Machine-learning estimates, not calculations

Formula & Symmetry & System & Functional & Remark & Result \\
\hline
monoclinic HfO2 & - & Al_Hf–Cu_i center & ML-predicted HSE06 & shallow levels aren't counted & trap level E_t − E_v (0/+1) 2.87 eV \\
SiC & F-43m & Au migration by the interstitial mechanism, 3C, charge -1 & estimated r²SCAN & - & migration barrier 1.74 eV \\